ML estimates for possibly hypothetical materials (not first-principles results)

In0.875Al0.125As0.6875P0.3125/InxGa1−xP (x = 0.6875) heterojunction, pseudomorphic on InP(001); ML-HSE06 with spin–orbit coupling (remark: this method failed a lab check); barrier height for holes going from In0.875Al0.125As0.6875P0.3125 to In0.6875Ga0.3125P 0.20 eV
amorphous silicon titanium tantalum oxide (Si0.52Ti0.29Ta0.19O2.095); ML-r2SCAN with HSE06's shift (remark: a learned potential made the glass; this method failed a lab check); estimated Tauc band gap 4.63 eV
hexagonal Ti3AlB8W2 [P63/mmc, #194], (0001) face; ML-r2SCAN; surface energy 2.27 J m-2
LiAsSiO5 [P-6m2]; ML-r2SCAN; estimated band gap 3.16 eV
FeP2(010) [Pnnm] grown on BaSnO3(110) [Pm-3m]; ML-r2SCAN+rVV10 (remark: this method failed a lab check); work of interfacial separation 1.78 J m-2
bilayer WCu2Te4; ML-r2SCAN+rVV10 (remark: this method failed a lab check); interlayer separation energy 0.338 J m-2
rhombohedral ZnGaPS [R3m, #160], Ge incorporated on the P sublattice (Ge_P); an ML model of the study of a defect (r2SCAN, against HSE06's band edges, with one trapped carrier's self-interaction removed) (remark: further charges may be stable); ΔHf of the defect at EF = E_VBM + Eg/2 in its most favorable growth limit 0.50 eV
hexagonal Zr5Al3N [P63/mcm, #193]; ML-LDA; formation energy -0.82 eV per atom